Surrogate-model predictions

the fluorite-type NiSi2(111)/phase III KNO3(11-20) interface was studied in ML-estimated r²SCAN+rVV10 (remark: this method failed a lab check: work of separation), where its work of separation equals 0.42 J/m².
Within ML-estimated r²SCAN+rVV10, the cubic ScPt3(111)/AlB2-type YSi2(10-10) interface is found to have a work of separation of 3.15 J/m².
a Na(110) coating on rutile-structured ZnF2(110) was studied in ML-estimated r²SCAN+rVV10 (remark: this method failed a lab check: a work of adhesion's change between two substrates), where its work of separation equals 1.5 J/m².
the cubic Nb3Al2C(100)/hexagonal Nb3Se4(10-10) interface was studied in ML-estimated r²SCAN+rVV10, where its work of separation equals 2.2 J/m².
the cubic TiIr3(100)/hexagonal Zr5Si3(10-10) interface was studied in ML-estimated r²SCAN+rVV10, where its work of separation equals 5.92 J/m².
the cubic YB6(110)/hexagonal Zr5Si3(10-10) interface was studied in ML-estimated r²SCAN+rVV10, where its work of separation equals 4.47 J/m².
Within ML-estimated r²SCAN+rVV10, the rock-salt PaN(111)/bcc Na(100) interface is found to have a work of separation of 1.03 J/m².
Within ML-estimated r²SCAN+rVV10, Fd-3m ZnGa2O4(111) on Pbcn MgNb2O6(100) is found to have a work of separation of 3.1 J/m².
P21/m Bi2In4S9(100) on P-4m2 AlGaAs2(001) [zincblende (100)] was studied in ML-estimated r²SCAN+rVV10, where its work of separation equals 0.49 J/m².
the cubic LuMg(110)/cubic CdTe(110) interface was studied in ML-estimated r²SCAN+rVV10 (remark: this method failed a lab check: work of separation), where its work of separation equals 1.54 J/m².
the cubic LaNi2(100)/orthorhombic SrNbO3(101) interface was studied in ML-estimated r²SCAN+rVV10, where its work of separation equals 2.11 J/m².
Within ML-estimated r²SCAN+rVV10, the cubic LuPd(110)/hexagonal Ti2InN(0001) interface is found to have a work of separation of 3.35 J/m².
the cubic ScPd3(111)/hexagonal BaAg5(0001) interface was studied in ML-estimated r²SCAN+rVV10, where its work of separation equals 2.55 J/m².
Within ML-estimated r²SCAN+rVV10, the cubic ZrC(100)/cubic HfRu(110) interface is found to have a work of separation of 2.94 J/m².
the B2 TiTc(111)/rhombohedral CaCN2(01-12) interface was studied in ML-estimated r²SCAN+rVV10 (remark: this method failed a lab check: work of separation), where its work of separation equals 1.33 J/m².
the rhombohedral Pt3Te4(0001)/fluorite CaF2(111) interface was studied in ML-estimated r²SCAN+rVV10 (remark: this method failed a lab check: work of separation), where its work of separation equals 0.33 J/m².